| Compound | Method | Remark | Result |
|---|---|---|---|
| amorphous La57Si43 oxynitride with 18% N | ML-r2SCAN meta-GGA | a learned potential made the glass | estimated gap with tail states 3.44 eV |
| SiAsSe glass (atomic ratio Si:As:Se = 6:28:66) | ML-r²SCAN+D3 | a learned potential made the glass | estimated gap without tail states 1.78 eV |
| GeSiSe glass (atomic ratio Ge:Si:Se = 17:20:63) | ML-r²SCAN+D3 | a learned potential made the glass | estimated gap without tail states 2.00 eV |
| GeAsTeSe glass (atomic ratio Ge:As:Te:Se = 7:11:22:60) | ML-r²SCAN+D3 | a learned potential made the glass | estimated gap without tail states 1.36 eV |